# Learned estimates of DFT results (not calculations)

Os (0001) on a MoB (110) (α-MoB type) substrate by ML-r2SCAN+rVV10 (remark: this method failed a lab check) -> ideal work of separation 4.73 J m-2
K (110) on a NiGe (111) (MnP type) substrate by ML-r2SCAN+rVV10 (remark: this method failed a lab check) -> ideal work of separation 1.22 J m-2
Sb(0001) on BaO(110) (rock salt structure) by ML-r2SCAN+rVV10 (remark: this method failed a lab check) -> ideal work of separation 0.78 J m-2
RuAl (110) on a RuSi (110) (caesium chloride type) substrate by ML-r2SCAN+rVV10 (remark: this method failed a lab check) -> ideal work of separation 4.24 J m-2
K (110) on a Ga2O3 (100) (β-gallia structure) substrate by ML-r2SCAN+rVV10 (remark: this method failed a lab check) -> ideal work of separation 0.60 J m-2
Ti (0001) on a Sn-terminated Zr2SnC (0001) (211 MAX type) substrate by ML-r2SCAN+rVV10 (remark: this method failed a lab check) -> ideal work of separation 3.59 J m-2
CuAu(101) on SrMoO3(110) (cubic perovskite structure) by ML-r2SCAN+rVV10 (remark: this method failed a lab check) -> ideal work of separation 1.38 J m-2
Na(110) on MgF2(110) (rutile structure) by ML-r2SCAN+rVV10 (remark: this method failed a lab check) -> ideal work of separation 0.48 J m-2
Cr (110) on a CeO2 (110) (fluorite type) substrate by ML-r2SCAN+rVV10 (remark: this method failed a lab check) -> ideal work of separation 2.49 J m-2
CoAl (110) on a ZrO2 (001) (baddeleyite structure) substrate by ML-r2SCAN+rVV10 (remark: this method failed a lab check) -> ideal work of separation 1.60 J m-2
Na (110) on a MoB2 (10−14) (rhombohedral MoB2 type) substrate by ML-r2SCAN+rVV10 (remark: this method failed a lab check) -> ideal work of separation 1.60 J m-2
Ag (001) on a Ti-terminated CaTiO3 (010) (orthorhombic perovskite type) substrate by ML-r2SCAN+rVV10 (remark: this method failed a lab check) -> ideal work of separation 0.88 J m-2
Cu(111) on Mo-ended Mo2B(001) (CuAl2 structure) by ML-r2SCAN+rVV10 (remark: this method failed a lab check) -> ideal work of separation 4.09 J m-2
Sr (111) on a Mg2SiO4 (100) (olivine type) substrate by ML-r2SCAN+rVV10 (remark: this method failed a lab check) -> ideal work of separation 1.00 J m-2
Zn (0001) on a Mo-terminated Mo2B (001) (CuAl2 type) substrate by ML-r2SCAN+rVV10 (remark: this method failed a lab check) -> ideal work of separation 3.33 J m-2
Ir(111) on Mo2N(101) (anti-anatase structure) by ML-r2SCAN+rVV10 (remark: this method failed a lab check) -> ideal work of separation 4.06 J m-2